# Learned estimates of DFT results for real and hypothetical materials (not calculations)

formula, theory, remark, work of separation [J/m^2]
bilayer Pt2SbPd2, ML-r²SCAN+rVV10, this method failed a lab check, 0.567
bilayer Sn2I5, ML-r²SCAN+rVV10, this method failed a lab check, 0.209
bilayer CuSi2S2O6F6, ML-r²SCAN+rVV10, this method failed a lab check, 0.211
bilayer CaWO3, ML-r²SCAN+rVV10, this method failed a lab check, 0.429
La2GeI2 bilayer (space group No. 166), ML-r²SCAN+rVV10, this method failed a lab check, 0.197
bilayer CaBi2O4, ML-r²SCAN+rVV10, this method failed a lab check, 0.364
bilayer MnC4N2H8O4, ML-r²SCAN+rVV10, this method failed a lab check, 0.411
bilayer PtAsO3F, ML-r²SCAN+rVV10, this method failed a lab check, 0.373
bilayer PdSeS, ML-r²SCAN+rVV10, this method failed a lab check, 0.413
bilayer Ti5As2S4, ML-r²SCAN+rVV10, this method failed a lab check, 0.396
bilayer Nb2AgSe4, ML-r²SCAN+rVV10, this method failed a lab check, 0.413
bilayer MnGa2S4, ML-r²SCAN+rVV10, this method failed a lab check, 0.298
bilayer LaPSe4, ML-r²SCAN+rVV10, this method failed a lab check, 0.251
bilayer ZrZnTe4, ML-r²SCAN+rVV10, this method failed a lab check, 0.344
bilayer NbPdTe5, ML-r²SCAN+rVV10, this method failed a lab check, 0.357
bilayer TiVS4, ML-r²SCAN+rVV10, this method failed a lab check, 0.345
bilayer CsB(OH)4, ML-r²SCAN+rVV10, this method failed a lab check, 0.468
bilayer VAs2, ML-r²SCAN+rVV10, this method failed a lab check, 0.435
bilayer MgPTe3, ML-r²SCAN+rVV10, this method failed a lab check, 0.247
bilayer Ni2Se6I, ML-r²SCAN+rVV10, this method failed a lab check, 0.365
bilayer Al2Ge4O11, ML-r²SCAN+rVV10, this method failed a lab check, 0.335
bilayer Zr2SiAsTe2, ML-r²SCAN+rVV10, this method failed a lab check, 0.412
bilayer ZrTe3, ML-r²SCAN+rVV10, this method failed a lab check, 0.376
bilayer BiGeSe3, ML-r²SCAN+rVV10, this method failed a lab check, 0.273
bilayer MoO3, ML-r²SCAN+rVV10, this method failed a lab check, 0.381
bilayer CoPtS4, ML-r²SCAN+rVV10, this method failed a lab check, 0.683
bilayer SiSb2Se4, ML-r²SCAN+rVV10, this method failed a lab check, 0.313
bilayer Li2Pt(OH)6, ML-r²SCAN+rVV10, this method failed a lab check, 0.720
bilayer FePSe, ML-r²SCAN+rVV10, this method failed a lab check, 0.444
bilayer Lu2N, ML-r²SCAN+rVV10, this method failed a lab check, 0.435
bilayer BaW2O2Cl6, ML-r²SCAN+rVV10, this method failed a lab check, 0.254
bilayer Bi3S4, ML-r²SCAN+rVV10, this method failed a lab check, 0.317